Rough figures, taken from calculations and perturbed at random.

Approximate HSE06 pair binding energy (energy cost of separating the pair) for neutral defects for Ga-site Ca adjacent to a vacancy on the O sublattice (Ca_{Ga}–V_{O}) in monoclinic gallia: 2.01 eV.
This section concerns monoclinic strontium metaniobate (010) on top of orthorhombic La2TiO5(001), whose ΔEc (SrNb2O6 relative to La2TiO5) in approximate r2SCAN+rVV10 with HSE06 band edges is -1.30 eV.
Modelling C on B's site next to N on B's site in h-BN (P63/mmc) with approximate HSE06, one finds that the (2+/+) level's depth below the conduction band minimum is about 4.9 eV.
The energy of segregation to the interface from within In0.5Al0.5As that approximate r²SCAN assigns to beryllium sitting on aluminum or indium sites where the In0.5Al0.5As layer meets the underlying InP(001) (0.72×10¹⁴ cm⁻²) is -0.04 eV.
The approximate r²SCAN prediction for the energy change on moving from the main interface site to an interstitial site in the bulk of silicon of N in place of Ge or Si at the interface of Ge on Si(110) (1.59×10¹⁴ per cm²) (remark: another sort of site lies lower) is about -0.22 eV.
The approximate r2SCAN+rVV10 with HSE06 band edges functional places the ΔEc (SiC relative to SiSe2) for 4H silicon carbide (10-10) on top of orthorhombic silicon diselenide (100) at about 0.7 eV.
Evaluating the relative energy of the most stable configuration found at 2.52 Å separation (q = -1, closest pair set to zero) for Be on C's site next to P on C's site in C (Fd-3m) with approximate r²SCAN gives about -0.5 eV.
